# Learned estimates of DFT results for materials that may not exist (not first-principles results)

MgAl2S4 (magnesium thioaluminate) in R-3m, thulium dopant on a magnesium site (Tm_Mg) / ML-DD-RSH-CAM (remark: further charges may be stable; 4f levels left out) / donor level (+/0) above Ev: 3.26 eV